Predictions of a model fitted to DFT for known or invented materials (not calculations)

Q: What does ML-HSE06 hybrid DFT give for LaBiSe3 in Pnma?
A: The estimated min. direct gap is 1.69 eV.

Task: estimate the ML-r2SCAN+rVV10 result for orthorhombic Na2NdP2S7 in Pmmm, orthorhombic (remark: 4f levels left out).
Answer: estimated min. direct gap 2.52 eV

Task: estimate the ML-HSE06 hybrid DFT result for orthorhombic HfNH in Pnma, orthorhombic.
Answer: estimated min. direct gap 2.05 eV

Q: What does ML-HSE06 hybrid DFT give for orthorhombic Cs2CuO2 in Amm2, orthorhombic?
A: The estimated min. direct gap is 2.81 eV.